Estimates, from a fitted model

ML-estimated lattice constant a [Å]
LuGa3Pd2 [P6/mmm] 5.975
Ce0.8Nd0.2O1.875 [Fm-3m] 5.643
TbSi4Ru4 [P42/n] 8.41
SrCa2P2O8 [R-3, no. 148] 5.684
LaCd2B [P6_222, no. 180] 5.410
Co0.95Rh0.05Ni0.74Bi1.76 [P4/nmm, no. 129] 5.235
ZrK2Ge3O9 [P3] 7.46
V2PdC [P6_3/mmc, no. 194] 2.993
EuPt [I4_1/amd, no. 141] 5.297
YAl4Ni3O12 [Im-3, no. 204] 7.71
EuBi2FS4 [P4/mmm, no. 123] 4.062
TbMn1.75Co0.25 [Fd-3m, no. 227] 8.38
PbFBr0.2I0.8 [P4/nmm] 4.354
CoAl2 [Fd-3m] 7.42
Cs0.08K0.92F [Fm-3m, no. 225] 5.894
Cs3DyF6 [I4/mmm, no. 139] 8.53